crystal; space group; case; functional; remark; ionization potential (IP) [eV]
RbHoS2; R-3m; (0001) surface, from the bulk band edges; ML-HSE06; 4f levels left out; 2.10